Approximate values from a learned model (not calculations):

We ran ML-DFT (r2SCAN) on the (112) face of tetragonal HfBeAlInP4 (P4/mmm) and found that its ionization potential is 5.2 eV.
When the (110) face of tetragonal Al2Sn2O7 (I4/m) is calculated with ML-DFT (r2SCAN), the ionization potential is 7.2 eV.